Rough figures, taken from calculations and perturbed at random

Calculations on $\mathrm{V_{O}}$-mediated $\mathrm{N_{O}}$ diffusion in rutile tin dioxide (charge state +1) with approximate DFT-r2SCAN yield a migration barrier (along [0 0 1]) of 2.15 eV.
With approximate DFT-HSE06, we obtain for $\mathrm{V_{La}}$-mediated $\mathrm{Y_{La}}$ diffusion in hexagonal lanthanum oxide (charge state -3) a migration barrier (within the (0 0 1) plane) of 2.43 eV.
With approximate DFT-HSE06, we obtain for $\mathrm{N_{i}}$ diffusion in wurtzite beryllium oxide (charge state -3) a migration barrier (in all three dimensions) of 3.41 eV.
With approximate DFT-HSE06, we obtain for $\mathrm{V_{O}}$-mediated $\mathrm{N_{O}}$ diffusion in rutile titanium dioxide (charge state +1) (remark: The test that the top is a first-order saddle didn't settle) a migration barrier (in all three dimensions) of 1.28 eV.